Surrogate-model predictions

{"formula": "tetragonal Sn (110) deposited on yellow TlI (001)", "xc": "estimated r2SCAN+rVV10", "remark": "this method failed a lab check: work of separation", "work of separation per unit area [J/m2]": 0.43}
{"formula": "antifluorite Ir2P (100) deposited on cubic perovskite RbGeI3 (100)", "xc": "estimated r2SCAN+rVV10", "remark": "this method failed a lab check: work of separation", "work of separation per unit area [J/m2]": 1.5}